According to ML-hybrid DFT (HSE06), Cl6InKRb2 (space group Fm-3m) has a predicted band gap of 5.10 eV.
According to ML-hybrid DFT (HSE06), Ac6F4H8O3 (space group P3m1) has a predicted band gap of 4.09 eV.
According to ML-hybrid DFT (HSE06), Hf5N5O2 (space group C2/m) has a predicted band gap of 0.00 eV.
At the ML-hybrid DFT (HSE06) level, GeSe4Tl2U (space group P2/m) shows a predicted band gap of 1.43 eV.
According to ML-hybrid DFT (HSE06), F2MnN2 (space group P2221) has a predicted band gap of 5.00 eV.
At the ML-DD-RSH-CAM with spin-orbit coupling level, Cs2Sn2Te3 (space group I213) shows a predicted band gap of 1.58 eV.
According to ML-hybrid DFT (HSE06), CuIn3Zn4 (space group P4/mmm) has a predicted band gap of 0.00 eV.
At the ML-hybrid DFT (HSE06) level, C2Ge2HfN8Zr (space group P4/mmm) shows a predicted band gap of 2.23 eV.
At the ML-hybrid DFT (HSE06) level, AlAs2CaNa (space group Cmc21) shows a predicted band gap of 1.64 eV.
According to ML-hybrid DFT (HSE06), Co2Rh6Ru3 (space group P-1) has a predicted band gap of 0.00 eV.
According to ML-HSE06+D3, As2F8Sn (space group I4/m) has a predicted band gap of 5.77 eV.
At the ML-hybrid DFT (HSE06) level, Ba2GeN4Si (space group P2/m) shows a predicted band gap of 2.27 eV.
At the ML-hybrid DFT (HSE06) level, Mg14SnTe16 (space group Imm2) shows a predicted band gap of 1.32 eV.
According to ML-DD-r²SCANH with spin-orbit coupling, CdLuPSe2Sr (space group Cmcm) has a predicted band gap of 1.99 eV.
At the ML-hybrid DFT (HSE06) level, YAl3(BO3)4 (space group R32) shows a predicted band gap of 7.51 eV.
At the ML-DD-RSH-CAM with spin-orbit coupling level, BiGeKS4 (space group P21/c) shows a predicted band gap of 2.81 eV.
At the ML-hybrid DFT (HSE06) level, AgCa4MnSe8 (space group F-43m) shows a predicted band gap of 0.00 eV.
At the ML-DD-RSH-CAM with spin-orbit coupling level, HgGa2SnAs4 (space group I-42m) shows a predicted band gap of 0.30 eV.
At the ML-hybrid DFT (HSE06) level, Hf3O9Rb (space group C2/m) shows a predicted band gap of 1.96 eV.
At the ML-hybrid DFT (HSE06) level, Bi4S3Sb2 (space group P-3m1) shows a predicted band gap of 0.18 eV.
According to ML-hybrid DFT (HSE06), Au5O4V (space group C2/c) has a predicted band gap of 0.05 eV.
According to ML-hybrid DFT (HSE06), ZnPtO3 (space group R3c) has a predicted band gap of 2.51 eV.
According to ML-hybrid DFT (HSE06), CdNbO3 (space group R-3c) has a predicted band gap of 0.00 eV.
According to ML-hybrid DFT (HSE06), K6ZrMn9CrAgS16 (space group P1) has a predicted band gap of 2.06 eV.